Task: estimate the ML-r²SCAN result for the B4 H16 K1 Y1(101) surface (space group C222₁, No. 20) (from the bulk band edges).
Answer: ionization potential 8.10 eV

Q: What does ML-r²SCAN give for the vanadium nitride/gallium nitride (10-10) contact?
A: The γ_int is 1.40 J/m2.

Q: What does ML-r²SCAN+rVV10 give for Ga₈₇H₁₃ glass (mass density 2.102 g cm⁻³) (remark: a learned potential made the glass)?
A: The per-atom formation energy is 0.09 eV/atom.

Task: estimate the ML-r²SCAN result for Hf₀.₇₇Zn₀.₂₃O₁.₀₅₇N₀.₄₇₅ glass (remark: a learned potential made the glass).
Answer: zero-frequency dielectric constant 21.9

Task: estimate the ML model of a learned potential result for amorphous Al52Mg27Si21 oxide.
Answer: ρ 2.74 g/cm3

Task: estimate the ML-HSE06+SOC result for Al0.125Ga0.875P0.5Sb0.5/MgS on Si0.125Ge0.875(110) (remark: this method failed a lab check).
Answer: valence band discontinuity ΔEv (positive if higher in Al₀.₁₂₅Ga₀.₈₇₅P₀.₅Sb₀.₅) 2.54 eV

Q: What does ML-r²SCAN+rVV10 with HSE06 band edges give for the Zr(Cl) defect in Cl6 Nb2 Zr1 (space group P-1, No. 2) (remark: further charges may be stable)?
A: The E(0/−) - E_VBM is 1.07 eV.

Task: estimate the ML-r²SCAN result for Be4 S1 Te4 Zn1 (space group R3m, No. 160).
Answer: shear modulus of elasticity 41.1 GPa

Task: estimate the ML-r²SCAN+rVV10 result for the 1L-HfSe₂/tungsten disilicide (110) interface.
Answer: work per unit area to rigidly separate the interface 0.77 J/m2

Q: What does an ML model of a dielectric-dependent hybrid+SOC give for a β-(AlₓGa₁₋ₓ)₂O₃ (x = 0.375)/β-AlₓIn₁₋ₓGaO₃ (x = 0.75) heterostructure on a (010) β-Ga₂O₃ substrate (remark: this method failed a lab check)?
A: The valence band discontinuity ΔEv (positive if higher in β-Al₀.₇₅Ga₁.₂₅O₃) is 0.00 eV.

Task: estimate the ML-r²SCAN+rVV10 result for the 1L-HfSe₂/molybdenum(111) interface.
Answer: work per unit area to rigidly separate the interface 1.67 J/m2

Q: What does ML-r²SCAN give for Ag4 In4 La3 (space group Immm, No. 71)?
A: The predicted energy gap is 0.00 eV.

Q: What does ML-r²SCAN with HSE06 band edges give for the Pd₂B/germanium(111) contact (remark: this method failed a lab check)?
A: The Schottky barrier height for electrons is 0.64 eV.

Task: estimate the ML model of a dielectric-dependent hybrid+SOC result for a potassium niobate/strontium hafnate heterostructure on a (001) Sr₀.₅Pb₀.₅HfO₃ substrate (remark: this method failed a lab check).
Answer: valence band discontinuity ΔEv (positive if higher in KNbO₃) 0.75 eV

Task: estimate the ML-r²SCAN result for the (010) surface of (OH4)5KTa6Cl20 (space group Cm).
Answer: ionization potential 4.17 eV

Task: estimate the ML-r²SCAN+rVV10 result for the 1L-phosphorene/tantalum nitride (110) interface.
Answer: work per unit area to rigidly separate the interface 3.23 J/m2

Q: What does ML-r²SCAN give for the Fe1 Hf1 Si3(100) surface (space group Cmmm, No. 65)?
A: The specific surface energy is 1.80 J/m2.

Task: estimate the ML-r²SCAN result for Bi3Ba on amorphous HfO2 (remark: a learned potential made the glass).
Answer: unrelaxed Wad 1.40 J/m2

Task: estimate the ML-r²SCAN result for Bi1 Cs2 Gd1 O5 Rb2 (space group Cm, No. 8).
Answer: hole eff. mass 3.6 mₑ

Q: What does ML-r²SCAN+rVV10 give for Si₅₅N₈H₃₇ glass (at.%, mass density 2.503 g cm⁻³) (remark: a learned potential made the glass)?
A: The per-atom formation energy is 0.11 eV/atom.

Q: What does ML-r²SCAN+U give for Mn5 O14 Si4 (space group P-1, No. 2)?
A: The direction-averaged coefficient of linear thermal expansion (CLTE) at room temperature is 5.6 ppm/°C.

Task: estimate the ML-r²SCAN result for Ca2 Pd3 Si2 (space group C2/m, No. 12).
Answer: shear modulus of elasticity 36.5 GPa

Task: estimate the ML-r²SCAN result for the Ag11 Al1 Ca4 Sr2(107) surface (space group I-4m2, No. 119).
Answer: specific surface energy 0.72 J/m2

Task: estimate the ML model of the study of adsorption in HSE06 (starting from r²SCAN's structures) result for the (110) surface of Hf2TiPd (space group P4/mmm).
Answer: Ead of H using HSE06 -1.12 eV

Q: What does ML-r²SCAN give for RuTc on amorphous HfO2 (remark: a learned potential made the glass; this method failed a lab check)?
A: The Φm,eff is 4.23 eV.

Task: estimate the ML-r²SCAN+rVV10 result for I-42m Cu2WS4(001) on F-43m GaAs(100) (remark: this method failed a lab check).
Answer: work of separation 0.37 J/m2

Q: What does ML-r²SCAN+rVV10 with HSE06 band edges give for hexagonal titanium(10-10)/tetragonal Cu₂CdSiTe₄(110) (remark: this method failed a lab check)?
A: The Schottky barrier height for electrons is 0.58 eV.

Task: estimate the ML-r²SCAN with HSE06 band edges result for the V(Sb) defect in Bi1 Ga1 K1 Sb3 (space group Pnma, No. 62) (remark: further charges may be stable).
Answer: E(+/0) - E_VBM 0.19 eV

Q: What does ML-r²SCAN give for the Mg_Li–Li_Mg double antisite in Al1 Li3 Mg3 P4 (space group F-43m, No. 216) (charge: 0)?
A: The ΔE for site exchange of a nearby atom pair is 0.37 eV.

Task: estimate the ML-HSE result for the Te(Bi) defect in Bi2 S1 Te2 (space group R-3m, No. 166) (remark: further charges may be stable).
Answer: E(+/0) - E_VBM 0.74 eV

Task: estimate the ML-GGA-PBEsol result for Co3 Mn1 (space group Pmmm, No. 47).
Answer: ρ(300 K) 9.3 μΩ cm

Task: estimate the ML-r²SCAN result for Zr₃Y on top of amorphous hafnium silicate (remark: a learned potential made the glass; this method failed a lab check).
Answer: Φm,eff 3.75 eV